Read every value below as a machine-learned estimate of what the stated method would give, not as a calculation or measurement. Some random noise has been added.

We consider Ag(111) on MoSi2(001) (molybdenum disilicide type) with B at 2/3 monolayer coverage where the two meet (remark: not checked against measurements), for which the estimated r2SCAN relaxed work of separation is 0.9 J/m2.
Here the interfacial work of separation (both surfaces relaxed, impurity retained by the one that binds it more strongly) for NiAl(110) in contact with MoC(10-10) (tungsten carbide type) across an interface containing 9.5e14 N atoms per square centimetre (remark: not checked against measurements) is given by estimated r2SCAN as 2.3 J/m2.
The estimated r2SCAN+rVV10 functional places the interfacial work of separation (both surfaces relaxed, impurity retained by the one that binds it more strongly) for Ir(111) on KCl(001) (rock salt type) with 3.1e14 O atoms per square centimetre trapped beneath the film (remark: this method failed a lab check: a work of adhesion's change between two substrates) at 0.4 J/m2.
For V(110) in contact with YOF(0001) (rhombohedral oxyfluoride type) across an interface containing O at a coverage of 1/4 ML (remark: this method failed a lab check: a work of adhesion's change between two substrates), the estimated r2SCAN+rVV10 relaxed separation work (lower of the values for leaving the impurity on the film or on the substrate) is 0.8 J/m2.
